These calculated values have been blurred a little, so none is exact

Formula, Case, Method, Remark, Transition level above valence band (-3/-4) [eV]
m-HfO₂, nearest-neighbor W_Hf–v_Hf pair, approximate DFT-HSE06, W_Hf–v_Hf(-4) may not be converged; W_Hf–v_Hf can rearrange into a lower defect, 4.68